Learned estimates of DFT results for real and hypothetical materials (not first-principles results)

With ML-DFT (r2SCAN), we obtain for a pair of Ni_Rh and Rh_Ni antisite defects in ZrRhNiAu (space group Pmmm) (charge: 0) a ΔE for site exchange of a nearby atom pair of 0.11 eV.
With ML-DFT (r2SCAN), we obtain for amorphous S89Sc11 oxynitride with 12% N (remark: a learned potential made the glass) an energy of formation (E$_{form}$) of -2.04 eV atom⁻¹.
With ML-r²SCAN+rVV10 with HSE06 band edges, we obtain for a hafnium atom occupying a cadmium lattice site in Cd$_3$ZnSe$_4$ (space group P$\bar{4}$3m) (in the growth that favours it most) (remark: further charges may be stable) a defect formation energy E^f for a mid-gap Fermi level of 0.66 eV.
Calculations on K2Li2CeS4 (space group C2/m) with ML-DFT (r2SCAN) yield an enthalpy of formation of -1.73 eV atom⁻¹.
With ML-r²SCAN+rVV10, we obtain for the Cu(100)–single-layer ZrS$_2$ interface a work per unit area to rigidly separate the interface of 1.27 J m-2.
Calculations on ScNiAl$_5$(001) surface (space group P4/mmm) with ML-RPBE yield an adsorption energy of OH calculated with the RPBE functional of -1.21 eV.
With ML-r²SCAN+rVV10, we obtain for SrGa$_4$(112) [I4/mmm] with a TiRu(100) [Pm$\bar{3}$m] overlayer (remark: this method failed a lab check) a work per unit area to separate the interface into two free surfaces of 3.44 J m-2.
Calculations on Bi$_2$O$_3$(001) surface (space group C2/m) (from the bulk band edges) with ML-hybrid DFT (HSE06) yield an IP of 5.92 eV.
With ML-r²SCAN+rVV10, we obtain for Sr$_3$SbAs (space group Fmm2) a predicted band gap of 1.10 eV.
With ML-r²SCAN+rVV10 with HSE06 band edges, we obtain for a sulfur atom occupying an antimony lattice site in Ga$_2$SbAs (space group P$\bar{4}$m2) (in the growth that favours it most) (remark: further charges may be stable) a defect formation energy E^f for a mid-gap Fermi level of 0.80 eV.
Calculations on S in Pd at 650 K with ML-DFT (r2SCAN) yield a free energy of grain boundary segregation of -1.07 eV.
With ML-DFT (r2SCAN), we obtain for the (100) surface of SrSnO3 (space group Pnma) a surface formation energy of 1.42 J m-2.
Calculations on an isolated Al impurity in Mn (space group I$\bar{4}$3m) with ML-DFT (r2SCAN) yield a solution energy E$_{sol}$ (elemental solute reference) of -0.81 eV.
Calculations on the Ti$_2$Ga/BeTe(001) interface with ML-DFT (r2SCAN) yield an interfacial energy γ of 0.70 J m-2.
Calculations on the RhGe/ZnTe(001) interface with ML-r²SCAN with HSE06 band edges (remark: this method failed a lab check) yield an n-type Schottky barrier height of 1.27 eV.
Calculations on monolayer Bi2Se3 on Mo(110) with ML-r²SCAN+rVV10 yield a work per unit area to rigidly separate the interface of 4.78 J m-2.